Machine-learning estimates for materials that may not exist (not calculations):

In(101) on KCl(110); ML-r2SCAN+rVV10 (remark: this method failed a lab check); ideal work of separation (W_sep) 0.28 J/m2
GaN(11-20) (P6_3mc) with a NaBr(110) (Fm-3m) overlayer; ML-r2SCAN+rVV10 with HSE06 band edges; valence-band offset (film minus the substrate) -1.35 eV
bcc Ta, dilute Zr solute; ML-r²SCAN; ΔH_sol (elemental solute reference) 0.67 eV
monolayer SnS on Nb(110); ML-r2SCAN+rVV10; unrelaxed work of adhesion 4.46 J/m2
HfB12(111) (Fm-3m) on a Zr2InN(0001) (P6_3/mmc) substrate; ML-r2SCAN+rVV10 (remark: this method failed a lab check); separation work 6.60 J/m2
a-Ta16.1Al13.8Ge3O67.1; ML-r2SCAN+rVV10 (remark: a learned potential made the glass); formation energy -2.97 eV per atom
a-Si17.5Sr16.3Al6O60.2; ML-r²SCAN (remark: a learned potential made the glass); formation energy -3.16 eV per atom
Y5YbSe5 (space group C2/m); ML-r2SCAN+rVV10; E_form -1.95 eV per atom
Ag2ZnGeTeSe3 (11-2) (space group Cm); ML-r2SCAN+rVV10; surface energy γ 0.45 J/m2
a-La18.3Al13.3Si5.1Sc2.3O61; an ML model of a learned potential; mass per unit volume 4.71 g/cc
Pd(110)–1L ZrS3 interface; ML-r2SCAN+rVV10 with HSE06 band edges (remark: this method failed a lab check); φBn 0.47 eV
interface between MoY and amorphous Al2O3; ML-r²SCAN (remark: a learned potential made the glass; this method failed a lab check); effective gate work function φm,eff 3.39 eV
Pb(001) on ZnWO4(010); ML-r2SCAN+rVV10 with HSE06 band edges; φBn 0.48 eV
TiSb2 on AlN(0001); ML-r2SCAN with HSE06 band edges (remark: this method failed a lab check); φBn 2.17 eV
PdBi2–1L ZrSe2 interface; ML-r2SCAN+rVV10 with HSE06 band edges (remark: this method failed a lab check); φBn 0.22 eV
CaCr2(PO4)2 (space group P-1); ML-r2SCAN+U; electron effective mass 12.4 m₀